Estimated by a model fitted to DFT

4H-carborundum (P6_3mc, no. 186), interstitial vanadium atom next to an interstitial lithium atom / estimated HSE06 / pairing energy ((Li_i–vanadium_i)•• from Li_i• + vanadium_i•, positive if bound): 0.3 eV
β-gallia (C2/m, no. 12), interstitial nitrogen atom next to a substitutional tungsten impurity at the gallium site / ML-predicted HSE06 (remark: shallow levels aren't counted) / E(+2/+1) - E_VBM: 2.45 eV
monoclinic indium gallium zinc oxide (InGaZnO4) (P2/m, no. 10), substitutional scandium impurity at the zinc site next to a substitutional phosphorus impurity at the zinc site, an ordered alloy / estimated HSE06 / pairing energy ((P_Zn–Sc_Zn)•••• from P_Zn••• + Sc_Zn•, positive if bound): -0.69 eV
rutile SnO2 (P42/mnm), S on O's site next to S on O's site / surrogate HSE06 / pairing energy ((S_O–S_O)× from S_O× + S_O×, positive if bound): 0.29 eV
Si (Fd-3m), Sn migration by the vacancy mechanism, diamond-cubic, on Si's site, paired with a vacancy of Si, charge -2 / ML-estimated r2SCAN / migration barrier: 1.55 eV
alpha-quartz silicon dioxide, interstitial copper atom next to a substitutional magnesium impurity at the silicon site / surrogate HSE06 / pairing energy ((Mg_Si–Cu_i)• from Mg_Si× + Cu_i•, positive if bound): 2.98 eV
HfZrO4 (Pc), Ag on Hf's site next to Na on Hf's site, an ordered alloy / ML-predicted HSE06 (remark: shallow levels aren't counted) / E(-3/-4) - E_VBM: 1.96 eV
hexagonal lanthanum(III) oxide (P-3m1, no. 164), substitutional niobium impurity at the lanthanum site next to a substitutional fluorine impurity at the oxygen site / surrogate HSE06 (remark: shallow levels aren't counted) / E(+1/0) - E_VBM: 4.77 eV
bixbyite indium sesquioxide (Ia-3, no. 206), substitutional aluminum impurity at the indium site next to a substitutional silver impurity at the indium site / estimated HSE06 (remark: shallow levels aren't counted) / E(0/-1) - E_VBM: 1.22 eV
gallium(III) arsenide (GaAs), substitutional copper impurity at the gallium site next to a substitutional aluminum impurity at the gallium site / ML-predicted HSE06 (remark: shallow levels aren't counted) / E(0/-1) - E_VBM: 0.16 eV
C-type yttrium(III) oxide, interstitial vanadium atom next to a substitutional tin impurity at the yttrium site / ML-estimated HSE06 / pairing energy ((Sn_Y–vanadium_i)••• from Sn_Y• + vanadium_i••, positive if bound): -0.12 eV
h-boron nitride (P6_3/mmc, no. 194), substitutional silicon impurity at the boron site next to a substitutional gallium impurity at the boron site / ML-HSE06 / pairing energy (neutral defects, positive if bound): 0.27 eV
monoclinic hafnium dioxide, interstitial nickel atom next to a substitutional tungsten impurity at the hafnium site / ML-estimated HSE06 / pairing energy ((W_Hf–Ni_i)′ from W_Hf′ + Ni_i×, positive if bound): 0.74 eV
monoclinic ZrO2 (P21/c), interstitial H next to interstitial Mn / estimated HSE06 (remark: shallow levels aren't counted) / E(+5/+4) - E_VBM: 1.09 eV
tetragonal hafnium orthosilicate (HfSiO4) (I4_1/amd, no. 141), interstitial sodium atom next to a substitutional phosphorus impurity at the oxygen site / ML-HSE06 (remark: shallow levels aren't counted) / E(+8/+6) - E_VBM: 0.25 eV
zinc(II) oxide (ZnO), substitutional lutetium impurity at the zinc site next to a substitutional copper impurity at the zinc site / surrogate HSE06 / pairing energy ((Cu_Zn–Lu_Zn)• from Cu_Zn× + Lu_Zn•, positive if bound): 0.1 eV
rhombohedral aluminium oxide (Al2O3) (R-3c, no. 167), zinc hopping between interstitial positions, corundum, charge state 0 / estimated r2SCAN / migration barrier: 1.32 eV
wurtzite AlN (P63mc), Nb on Al's site next to S on N's site / estimated HSE06 (remark: shallow levels aren't counted) / E_CBM - E(+3/+2): 3.44 eV
zinc-blende ZnS (F-43m, no. 216), interstitial nitrogen atom next to a substitutional gallium impurity at the zinc site / ML-estimated HSE06 / pairing energy (neutral defects, positive if bound): 2.75 eV
α-quartz germanium oxide (P3_121, no. 152), interstitial nickel atom next to a substitutional antimony impurity at the germanium site / ML-estimated HSE06 (remark: shallow levels aren't counted) / E(+2/+1) - E_VBM: 1.63 eV
gallium(III) nitride (GaN), interstitial iron atom next to an interstitial beryllium atom / ML-HSE06 / pairing energy (Fermi level at the valence band maximum, positive if bound): -1.57 eV